{"formula": "Fm-3m Rh(111) on Pnma Sr3SiO(100)", "xc": "ML-r2SCAN+rVV10 with HSE06 band edges", "remark": "this method failed a lab check", "Schottky barrier height for electrons [eV]": 0.8}
{"formula": "monoclinic Pd5B2(100) deposited on tetragonal CuBSe2(110)", "xc": "ML-r2SCAN+rVV10 with HSE06 band edges", "remark": "this method failed a lab check", "Schottky barrier height for electrons [eV]": 1.6}
{"formula": "fcc Al(111) deposited on tetragonal Bi2O2Se(103)", "xc": "ML-r2SCAN+rVV10 with HSE06 band edges", "remark": "this method failed a lab check", "Schottky barrier height for electrons [eV]": -0.6}
{"formula": "P63/mmc C(0001) on P-3m1 AgScSe2(10-10)", "xc": "ML-r2SCAN+rVV10 with HSE06 band edges", "remark": "this method failed a lab check", "Schottky barrier height for electrons [eV]": 0.3}
{"formula": "tetragonal NbAs(001) deposited on rhombohedral Th3N4(0001)", "xc": "ML-r2SCAN+rVV10 with HSE06 band edges", "remark": "this method failed a lab check", "Schottky barrier height for electrons [eV]": 0.6}
{"formula": "tetragonal TiH2(101) deposited on cubic Ca3BiN(110)", "xc": "ML-r2SCAN+rVV10 with HSE06 band edges", "remark": "this method failed a lab check", "Schottky barrier height for electrons [eV]": 0.9}
{"formula": "P-6m2 WN(10-12) on C2/m Y2Si2O7(110)", "xc": "ML-r2SCAN+rVV10 with HSE06 band edges", "remark": "this method failed a lab check", "Schottky barrier height for electrons [eV]": 1.9}
{"formula": "fcc Au(100) deposited on chalcopyrite-type CuPN2(110)", "xc": "ML-r2SCAN+rVV10 with HSE06 band edges", "remark": "this method failed a lab check", "Schottky barrier height for electrons [eV]": 2.1}
{"formula": "MAX-phase Ti2GaN(0001) deposited on orthorhombic MgTe2O5(010)", "xc": "ML-r2SCAN+rVV10 with HSE06 band edges", "remark": "this method failed a lab check", "Schottky barrier height for electrons [eV]": 1.8}
{"formula": "P63/mmc CuS(0001) on Fm-3m LiCl(100)", "xc": "ML-r2SCAN+rVV10 with HSE06 band edges", "remark": "this method failed a lab check", "Schottky barrier height for electrons [eV]": 3.6}
{"formula": "Pm-3m NbRh3(110) on Fm-3m Cs2ZrCl6(111)", "xc": "ML-r2SCAN+rVV10 with HSE06 band edges", "remark": "this method failed a lab check", "Schottky barrier height for electrons [eV]": 0.7}
{"formula": "orthorhombic CrB(010) deposited on tetragonal PbClF(001)", "xc": "ML-r2SCAN+rVV10 with HSE06 band edges", "remark": "this method failed a lab check", "Schottky barrier height for electrons [eV]": 0.8}
{"formula": "L10 MnPt(001) deposited on monoclinic Sc2Si2O7(110)", "xc": "ML-r2SCAN+rVV10 with HSE06 band edges", "remark": "this method failed a lab check", "Schottky barrier height for electrons [eV]": 1.5}
{"formula": "Fm-3m Ag(110) on I-42d AgAlTe2(103), fit 4", "xc": "ML-r2SCAN+rVV10 with HSE06 band edges", "remark": "this method failed a lab check", "Schottky barrier height for electrons [eV]": 1.3}
{"formula": "cubic TaC(100) deposited on SO2(101) (P41212)", "xc": "ML-r2SCAN+rVV10 with HSE06 band edges", "remark": "this method failed a lab check", "Schottky barrier height for electrons [eV]": 1.4}
{"formula": "L12 NbIr3(111) deposited on rhombohedral Al2O3(0001), fit 2", "xc": "ML-r2SCAN+rVV10 with HSE06 band edges", "remark": "this method failed a lab check", "Schottky barrier height for electrons [eV]": 4.6}
{"formula": "hexagonal WC(10-10) deposited on cubic SrTiO3(100)", "xc": "ML-r2SCAN+rVV10 with HSE06 band edges", "remark": "this method failed a lab check", "Schottky barrier height for electrons [eV]": 1.3}
{"formula": "P-31c Ti6O(10-10) on Pnma BaSi2O5(100)", "xc": "ML-r2SCAN+rVV10 with HSE06 band edges", "remark": "this method failed a lab check", "Schottky barrier height for electrons [eV]": 0.6}
{"formula": "TiSi2(010) (Cmcm) deposited on monoclinic ScNbO4(010)", "xc": "ML-r2SCAN+rVV10 with HSE06 band edges", "remark": "this method failed a lab check", "Schottky barrier height for electrons [eV]": 0.7}
{"formula": "fcc Ni(111) deposited on rhombohedral LaCuO2(01-12)", "xc": "ML-r2SCAN+rVV10 with HSE06 band edges", "remark": "this method failed a lab check", "Schottky barrier height for electrons [eV]": 1.6}
{"formula": "Pnma TiB(001) on P-3m1 MgO2H2(0001)", "xc": "ML-r2SCAN+rVV10 with HSE06 band edges", "remark": "this method failed a lab check", "Schottky barrier height for electrons [eV]": 1.2}
{"formula": "hexagonal NdGa2(10-11) deposited on rhombohedral GeTe(11-20)", "xc": "ML-r2SCAN+rVV10 with HSE06 band edges", "remark": "this method failed a lab check; 4f levels left out", "Schottky barrier height for electrons [eV]": 0.5}
{"formula": "fcc Rh(100) deposited on monoclinic ScTaO4(110)", "xc": "ML-r2SCAN+rVV10 with HSE06 band edges", "remark": "this method failed a lab check", "Schottky barrier height for electrons [eV]": 2.3}
{"formula": "cubic SrMg(100) deposited on tetragonal Bi2O2Se(101)", "xc": "ML-r2SCAN+rVV10 with HSE06 band edges", "remark": "this method failed a lab check", "Schottky barrier height for electrons [eV]": -0.8}